Approximate values: calculated results with some random noise added.

Approximate r2SCAN+rVV10 with HSE06 band edges predicts the electron barrier from the lower sheet into the upper for ZrSeS on PtSe2 to be -1.0 eV.
Within the approximate r2SCAN+rVV10 with HSE06 band edges approximation, the electron barrier from the lower sheet into the upper for the GeH/SnS vdW heterojunction takes the value about -0.11 eV.
For the HfSSe/MoS2 vdW heterojunction, the approximate r2SCAN+rVV10 with HSE06 band edges electron barrier from the lower sheet into the upper is -0.5 eV.
Here the electron barrier from the lower sheet into the upper for the BiOCl/ZrNBr vdW heterojunction is given by approximate r2SCAN+rVV10 with HSE06 band edges as about -0.09 eV.
The approximate r2SCAN+rVV10 with HSE06 band edges result for the electron barrier from the lower sheet into the upper of the TiNBr/Bi2Te2Se vdW heterojunction (remark: unreliable, as it has next to no gap) is about 0.08 eV.
If you need the electron barrier from the lower sheet into the upper for the ZrNBr/MoSe2 vdW heterojunction, approximate r2SCAN+rVV10 with HSE06 band edges gives about -0.25 eV.
Checked the approximate r2SCAN+rVV10 with HSE06 band edges electron barrier from the lower sheet into the upper for the MoSe2/In2Se3-oct vdW heterojunction and got about 1.57 eV.
Estimated electron barrier from the lower sheet into the upper for the LaOBr/BiTeI vdW heterojunction (approximate r2SCAN+rVV10 with HSE06 band edges): about 2.4 eV.
For ZrSe3 on InSe, approximate r2SCAN+rVV10 with HSE06 band edges gives the electron barrier from the lower sheet into the upper as -0.7 eV.
